# Values estimated by a neural network for possibly hypothetical materials (not calculations)

[ML-r2SCAN+rVV10] Y3Sc7Tl7InS20 in C2: estimated Eg = 1.3 eV
[ML-DFT-r2SCAN] a-ZrO₂ with a largely disordered ScSr overlayer (remark: a learned potential made the glass): unrelaxed interfacial separation energy per unit area = 4.3 J m-2
[ML-r2SCAN+rVV10] bilayer P₂Se₃ (remark: this method failed a lab check): separation work = 0.27 J m-2
[ML-r2SCAN+rVV10] amorphous Si41Nb37Zr12Ti10 oxide (remark: a learned potential made the glass): density = 3.5 g/cm3
[ML-r2SCAN and r2SCAN+rVV10] Ba₃Al₇Ga₃Sb₁₂ in C2/c, #15: electronic contribution to the dielectric constant = 13
[ML-DFT-HSE06] Sc₂GeS in Pmmn, #59: estimated Eg = 0.0 eV
[ML-HSE06+SOC] junction between In₀.₆₂₅Ga₀.₃₇₅As₀.₃₇₅P₀.₆₂₅ and InAlAs (In content 25%), (001) orientation, at the in-plane lattice constant of In₀.₁₂₅Al₀.₈₁₂₅Ga₀.₀₆₂₅As₀.₅Sb₀.₅ (remark: this method failed a lab check): conduction band step from In₀.₆₂₅Ga₀.₃₇₅As₀.₃₇₅P₀.₆₂₅ to In₀.₂₅Al₀.₇₅As = 0.6 eV
[ML-DFT-HSE06] I₅GaS₇ in P2₁/m, #11: estimated Eg = 1.9 eV
[ML-r2SCAN+rVV10] RuAl(110)/single-layer ZrS₂: unrelaxed separation energy per unit area = 2.0 J m-2
[ML-DFT-r2SCAN] Tb₂Ni₂In in Cmmm, #65: Drude plasma frequency = 4.4 eV
[ML-r2SCAN+rVV10] amorphous (MgO)₀.₆₃(B₂O₃)₀.₂₄(P₂O₅)₀.₁₃ (remark: a learned potential made the glass): modulus of elasticity in tension = 78 GPa
[ML-DFT-HSE06] Ag₂TiSe₃ in C2/m, #12, Cl substitutional on Se (remark: further charges may be stable): trap level Et − Ev (0/+) = 0.8 eV
[ML-r2SCAN+rVV10 and HSE06] SnNi(CN)₄ in Cmcm, #63: electronic contribution to the dielectric constant = 3.4
[ML-r2SCAN+rVV10] MgS(110) (F4̄3m) covered by TlAsS₂(001) (P2₁/c) (remark: this method failed a lab check): interface separation energy = 0.4 J m-2
[ML-DFT-HSE06] Sr₃TaCoCu₂NiO₁₀ in Pbcm, #57: estimated Eg = 2.5 eV
[ML-DFT-r2SCAN] MgTi₂O₅ in Cmcm, #63: shear modulus G = 74 GPa